Calculated results with some random noise added

[approximate HSE06] monoclinic HfO2, S atom occupying an O site next to a Cu interstitial (remark: a level of S_O–Cu_i may be missing): thermodynamic charge transition level (+4/+2) from the valence band = 1.78 eV